ML-r2SCAN+U predicts that Sc7Co9O24 [P1] has a splitting between the lowest CB and the next like-spin CB of 0.03 eV. ML-r2SCAN predicts that CrB-type ThRu has a solar absorptance αs (opaque) of 37.8 %. ML-r2SCAN+rVV10 shifted to the HSE06 gap gives K2CdGeBr3Cl3 [R-3] a zero-frequency electronic birefringence Δn(0) of 0.035. ML-r2SCAN+U gives MgRu2(SeO4)2F2 [P-1] a ρ of 4.74 g/cm3.